A fitted model's guesses for real and hypothetical materials (not calculations):

With ML-r²SCAN, we obtain for Zr2Zn2In (space group Pm, #6) a predicted band gap of 0.00 eV.

Calculations on CaCuAl6 (space group P4/mmm) with ML-r²SCAN yield a predicted band gap of 0.00 eV.

With ML-r²SCAN, we obtain for HgAlSbTe (space group R3m, #160) a predicted band gap of 0.55 eV.

Calculations on ZrWO5 (space group P2_1/m, #11) with ML-r²SCANh yield a predicted band gap of 4.07 eV.

With ML-r²SCAN, we obtain for TiTaIr3Al2C3 (space group R3m, #160) a predicted band gap of 0.00 eV.

Calculations on Ta2TiRu (space group P4/mmm, #123) with ML-r²SCAN yield a predicted band gap of 0.00 eV.

With ML-r²SCAN, we obtain for NaTa2GeP (space group P4/nmm) a predicted band gap of 0.00 eV.

With ML-r²SCAN, we obtain for Cs2U2O7 (space group P4_32_12, #96) a predicted band gap of 2.03 eV.